Surrogate-model predictions

Task: estimate the ML-estimated r2SCAN result for Be interstitial with charge +2 in SnO (tetragonal).
Answer: diffusion barrier 0.72 eV

Q: What does estimated HSE06 give for W atom at an interstitial site carrying total charge +1 in 4H-SiC?
A: The migration enthalpy is 2.64 eV.

Q: What does estimated r2SCAN give for interstitial C in the +2 charge state in GeO2 (rutile)?
A: The migration barrier is 1.54 eV.

Task: estimate the ML-estimated HSE06 result for Cl migration by the interstitial mechanism in Si (space group Fd-3m) (diamond-cubic, charge -1).
Answer: migration energy 1.27 eV

Q: What does ML-estimated r2SCAN give for C migration by the vacancy mechanism in Ti (space group P63/mmc) (hcp, on Ti's site, paired with a vacancy of Ti)?
A: The migration enthalpy is 1.64 eV.

Q: What does surrogate r2SCAN give for the +2 state of the interstitial Pd atom in monoclinic HfO2?
A: The activation energy for migration is 3.68 eV.

Task: estimate the surrogate r2SCAN result for Sr on interstitial sites in charge state +2 in fluorite CaF2.
Answer: migration barrier 2.33 eV

Q: What does ML-estimated HSE06 give for O_int with charge -2 in Ge (diamond-cubic)?
A: The rate-limiting migration barrier is 1.33 eV.

Q: What does ML-estimated HSE06 give for the 0 state of diffusing Fe interstitials in ZnSe (space group F-43m) (zinc-blende)?
A: The migration barrier is 0.56 eV.

Q: What does surrogate HSE06 give for interstitially diffusing I carrying total charge +1 in SiGe (ordered zinc-blende)?
A: The diffusion barrier is 1.85 eV.

Task: estimate the surrogate r2SCAN result for the C_La-V_La pair, q = -2 in La2O3 (hexagonal).
Answer: energy barrier for diffusion (excluding formation) 1.97 eV

Q: What does surrogate r2SCAN give for the interstitial P atom with charge +1 in GaSb (zinc-blende)?
A: The migration barrier is 0.48 eV.

Task: estimate the ML-estimated r2SCAN result for N atom at an interstitial site in hcp Co.
Answer: migration energy 1.2 eV

Task: estimate the ML-predicted HSE06 result for interstitial Au atoms in charge state +2 in Al2O3 (space group R-3c) (corundum).
Answer: migration barrier 2.18 eV

Q: What does estimated r2SCAN give for Hf on interstitial sites carrying total charge 0 in bulk 2H-WSe2?
A: The migration enthalpy is 1.72 eV.

Q: What does estimated r2SCAN give for vacancy-mediated As diffusion in GaN (space group P63mc) (wurtzite, on Ga's site, paired with a vacancy of Ga, charge -1)?
A: The activation energy for migration is 2.94 eV.

Task: estimate the ML-predicted r2SCAN result for Si on the O site paired with a O vacancy in the 0 charge state in ZrO2 (space group P21/c) (monoclinic).
Answer: diffusion barrier 2.54 eV

Task: estimate the ML-estimated r2SCAN result for interstitial Re atoms in charge state 0 in rhombohedral LaAlO3.
Answer: energy barrier for diffusion (excluding formation) 1.49 eV

Q: What does ML-r2SCAN give for C_N–V_N pair with charge -2 in Si2N2O (orthorhombic)?
A: The migration barrier is 4.33 eV.

Task: estimate the ML-estimated r2SCAN result for Se interstitial, q = 0 in LiTaO3 (space group R3c) (rhombohedral).
Answer: long-range migration barrier 0.95 eV

Task: estimate the ML-estimated r2SCAN result for diffusing Si interstitials [+2] in AlN (space group P63mc) (wurtzite).
Answer: diffusion barrier 1.35 eV

Task: estimate the estimated r2SCAN result for Ag hopping via vacancies in TaC (space group Fm-3m) (rock-salt, on C's site, paired with a vacancy of C).
Answer: energy barrier for diffusion (excluding formation) 4.04 eV

Task: estimate the estimated r2SCAN result for interstitial Ni atoms with charge +1 in bixbyite In2O3.
Answer: migration barrier 0.66 eV

Task: estimate the surrogate r2SCAN result for Nb atom at an interstitial site [+2] in Ga2O3 (space group C2/m) (β-phase).
Answer: rate-limiting migration barrier 1.18 eV